Learned estimates of DFT results for materials that may not exist (not calculations)

| Crystal | Space group | Case | Theory | Remark | Result |
|---|---|---|---|---|---|
| Ba3Cu2Au4 | P-6m2 | (0001) surface | ML-r²SCAN | - | surface formation energy 0.71 J m-2 |
| Li6KPb5Cl18 | P-1 | (011) surface | ML-r²SCAN+rVV10 | - | surface formation energy 0.28 J m-2 |
| Ca7TaSi2N9 | P2_1/m, #11 | - | ML-r²SCAN | - | effective mass (holes) 1.88 m_e |
| glassy (ZrO2)0.53(SrO)0.47 | - | - | ML-r²SCAN+rVV10 | a learned potential made the glass | energy of formation -3.48 eV/atom |
| Y3Ag3O8 (10-1) | P2_1, #4 | - | ML-r²SCAN | - | surface formation energy 0.98 J m-2 |
| PtIn2(110)/Si(100) Schottky contact, fit 4 | - | - | ML-r²SCAN+rVV10 with HSE06 band edges | this method failed a lab check | electron Schottky barrier 0.68 eV |
| GaP | F-43m, #216 | Cr_Ga center | ML-HSE | further charges may be stable | charge-state transition level (1+/0) referenced to the VBM 0.28 eV |
| NaTi2VN4 | R-3m, #166 | - | ML-r²SCAN | - | bulk modulus K 185 GPa |